# Values estimated by a neural network for real and hypothetical materials

crystal, symmetry, functional, result
cubic magnesium mercury sulfide MgHg3S4, #215, ML-r2SCAN + spin-orbit coupling, hole-band spin splitting 0.45 meV
orthorhombic intermetallic ZrIn, #63, ML-r2SCAN, C44 57.7 GPa
orthorhombic intermetallic Pt3Cu2Pd, #65, ML-r2SCAN, C11 300 GPa
trigonal SbTiNbO6, #163, ML-r2SCAN shifted to the HSE06 gap + spin-orbit coupling, index of refraction at 589 nm 2.75
orthorhombic barium zinc oxide BaZn10O15, #64, ML-r2SCAN+U shifted to the HSE06 gap, index of refraction at 589 nm 2.12
triclinic La2(TeO3)3, #2, ML-r2SCAN, energy separation ΔE to the next valence band 0.031 eV
orthorhombic barium yttrium scandium telluride BaY4Sc2Te10, #62, ML-r2SCAN+rVV10, phonon zero-point energy E_ZP 21.2 meV/atom
hexagonal SrAu2O(BO3)2, #176, ML-HSE06, estimated smallest same-k valence-to-conduction gap with SOC 3.59 eV
trigonal Sr3Ga6Pd5Pt27N3, #164, ML-r2SCAN, DOS at E_F 0.595 per eV per atom
Na5NCl2, R-3m, ML-r2SCAN, conduction-band effective mass along c 0.31 m_e
Fr2YV2AgI5N6, P21/c, ML-r2SCAN+U+rVV10 shifted to the HSE06 gap, estimated absorption edge offset above E_g 0.152 eV
Rb2CuPoCl6, C2/m, ML-r2SCAN+rVV10, energy offset ΔE to the next same-spin valence band 0.517 eV